| Crystal | Space group | System | Method | Remark | Result |
|---|---|---|---|---|---|
| Ag6PF12 | R-3 | - | ML-r2SCAN | - | bulk modulus 49.1 GPa |
| La3Au4Al4 | Immm | neutral vacancy on the lanthanum sublattice (V(La)), La-rich | ML-r2SCAN | - | formation energy E_f 3.50 eV |
| amorphous Ni76Si24 oxide | - | - | ML-r2SCAN+rVV10 | a learned potential made the glass | density 4.52 g/cm3 |
| ordered Mg0.5Cd0.5S | R3m | - | ML-r2SCAN+rVV10 | without LO-TO splitting | highest Γ-point phonon frequency 342 cm⁻¹ |
| film of Gd5Si3 on AlGaSb2(001) | - | - | ML-r2SCAN | - | interfacial energy per unit area (γ_int) -0.48 J/m^2 |
| (010) Zr3BN surface | Pnma | - | ML-r2SCAN | - | γ_surf 2.13 J/m^2 |
| Ti5GeIr5 | C2/m | Ir migration by the vacancy mechanism, path: the easiest | ML-r2SCAN on a learned potential's paths | - | activation energy for migration 2.46 eV |
| Ta4N3 | R3m | - | ML-PBEsol+SOC | - | intrinsic resistivity at 300 K 64 uOhm cm |
| β-Al1.25In0.5Ga0.25O3/β-AlIn0.5Ga0.5O3 heterojunction, strained to β-Al0.75In0.5Ga0.75O3 (−201) | - | - | an ML model of a dielectric-dependent hybrid+SOC | this method failed a lab check | barrier height for holes going from the first layer to the second layer -0.12 eV |
| Rb2CuAuO4 | Amm2 | - | ML-r2SCAN+U | - | electronic part of the relative permittivity (εel) 3.51 |
| (01-12) Na2Ta3S6 surface | R32 | - | ML-r2SCAN+rVV10 | - | γ_surf 0.92 J/m^2 |
| film of a-SiO2 on SiGe3 | - | - | ML-r2SCAN with hybrid band edges | a learned potential made the glass; this method failed a lab check | conduction-band offset ΔEc (insulator relative to the semiconductor) 3.95 eV |
| Cu7HgRu2F23 | R32 | - | ML-HSE06 | - | predicted energy gap 1.35 eV |
| film of molybdenum mononitride on cadmium sulfide (10-10) | - | - | ML-r2SCAN | - | interfacial energy per unit area (γ_int) -2.18 J/m^2 |
| AlBO3 | P21 | - | ML-r2SCAN | - | bulk modulus 167 GPa |
| Mn | Pm-3n | dilute Pd solute | ML-r2SCAN | - | solution enthalpy referenced to the pure solute element -0.66 eV |
| amorphous titanium silicon lanthanum oxide (Si/(Ti+Si+La) = 0.4, La/(Ti+Si+La) = 0.1) | - | - | ML-r2SCAN | a learned potential made the glass | formation energy -3.04 eV atom⁻¹ |
| hexagonal Zr5Al3C(10-11)/tetragonal CdZnTe2(112) [zincblende (110)] interface | - | - | ML-r2SCAN+rVV10 with HSE06 band edges | this method failed a lab check | barrier height ΦBn 0.45 eV |
| Y2BeSe2S2 | Cc | antisite beryllium on the yttrium sublattice (Be(Y)), growth conditions most conducive to defect formation | ML-r2SCAN with HSE06 band edges | further charges may be stable | formation energy for EF in the middle of the band gap 1.25 eV |
| Fm-3m Au(110) on Pca21 CoAsS(010) | - | - | ML-r2SCAN+rVV10 with HSE06 band edges | this method failed a lab check | barrier height ΦBn 0.82 eV |
| film of a-Al0.6Zr0.4O1.7 on silicon | - | - | ML-r2SCAN with hybrid band edges | a learned potential made the glass; this method failed a lab check | conduction-band offset ΔEc (insulator relative to the semiconductor) 1.43 eV |
| amorphous hafnium boron aluminum silicon oxide (B/(Hf+B+Al+Si) = 0.28, Al/(Hf+B+Al+Si) = 0.15, Si/(Hf+B+Al+Si) = 0.1) | - | - | ML-r2SCAN+rVV10 | a learned potential made the glass | formation energy -3.26 eV atom⁻¹ |
| Ca3In2Br8 | C2/m | - | ML-r2SCAN+rVV10 | - | electron band mass 0.98 m_0 |
| Zr | P63/mmc | (0001) surface | ML-RPBE | - | E_ads(H) from RPBE -0.97 eV |
| amorphous Fe80B15Nb5 | - | - | ML-r2SCAN | a learned potential made the glass; the modulus is about 15% above a fully relaxed glass's | Young modulus 161 GPa |
| GdCuBi | Pnma | - | ML-r2SCAN | - | intrinsic resistivity at 300 K 57 uOhm cm |
| LiCdTiTaO6 | Pc | (012) surface | ML-r2SCAN | - | γ_surf 1.13 J/m^2 |
| (0001) PbTi2I2 surface | R-3m | - | ML-r2SCAN+rVV10 | - | work function Φ 3.89 eV |
| Si8Sb6As8Te9 | P312 | - | ML-HSE06 | - | predicted energy gap 0.65 eV |
| (010) BaErCuSe3 surface | Cmcm | from the bulk band edges | ML-HSE06 | 4f levels left out | ionization potential (IP) 2.77 eV |
| Zn3Bi2P4 | P2/m | - | ML-r2SCAN+rVV10 | - | formation energy from the elements -0.09 eV atom⁻¹ |
| Y3FeN4O | I4/mmm | - | ML-r2SCAN+rVV10 | - | formation energy from the elements -1.70 eV atom⁻¹ |